Machine-learning estimates, not calculations

formula & method & work of separation [J/m²] \\
\hline
CaMg₂Bi₂ (0001)/BeO (101̄0) & ML-estimated r2SCAN+rVV10 & 0.75 \\